Estimates for ideal, clean interfaces

When cubic Ir$_{2}$P(100) on monoclinic Al$_{2}$O$_{3}$(100) is calculated with ML-predicted r2SCAN+rVV10 (remark: this method failed a lab check: work of separation), the work of separation is 1.6 J/m2.